Output of a DFT surrogate for known or invented materials (not calculations)

ML-r2SCAN run on CuAl on AlN(10-10) finished: interfacial energy σ = 1.97 J m-2
ML-HSE06 run on O36 P12 Pt1 Te3 in C2/m finished: ΔE_f = -1.85 eV per atom
ML-r2SCAN+rVV10 run on Hf₁₉.₈Ti₁₂.₁Lu₁.₇O₆₆.₄ glass (remark: a learned potential made the glass) finished: formation energy per atom (E_form) = -3.59 eV per atom
ML-GW (G0W0@r2SCAN) run on LiSn2As3 in Cmc21 finished: estimated band gap = 1.11 eV